Surrogate-model predictions

silicon, interstitial F adjacent to interstitial Cr; estimated HSE06; binding energy with pair and constituents neutral 1.73 eV
monoclinic HfO2, nearest-neighbour configuration of the Cr_i defect and a single Sn atom replacing Hf; ML-predicted HSE06; binding energy for E_F pinned at the conduction band's bottom -0.16 eV
rutile GeO2 in P42/mnm, Fe on Ge's site next to N on O's site; estimated HSE06; complex binding energy for total charge +4 1.25 eV
A-type La2O3, Y at a La site beside Br replacing an O atom; ML-estimated HSE06; pair binding energy at total charge +1 0.37 eV
zinc-blende GaAs in F-43m, As on the Ga site paired with substitutional Sn on the Ga sublattice; ML-estimated HSE06; binding energy (positive if they attract) (Fermi level at the valence band's top) -0.58 eV
2H-MoS2 in P63/mmc, P substituting for S paired with the Ag-on-Mo substitution at nearest-neighbour distance; estimated HSE06; energy lowering upon pairing, Ag_Mo(0) + P_S(-1) + h⁺ → Ag_Mo–P_S(0) 1.02 eV
B1 MgO, 1NN complex of one Lu atom in place of a host Mg atom with Ti substituting for Mg; surrogate HSE06; binding energy at E_F = the conduction band's bottom 0.59 eV
InGaZnO4 in P2/m, Al_Ga-Mg_In pair, an ordered alloy; ML-predicted HSE06; reaction energy gain for Al_Ga(0) + Mg_In(0) → Al_Ga–Mg_In(0) -0.01 eV